Within ML-r2SCAN+rVV10, amorphous Mg40As7Se53 (remark: a learned potential made the glass) is found to have a ΔEf of -1.06 eV atom⁻¹.